# Machine-learning estimates

ML-r2SCAN+rVV10 run on Bi-II, silver dissolved at low concentration finished: heat of solution ΔH_sol from the pure element = 0.72 eV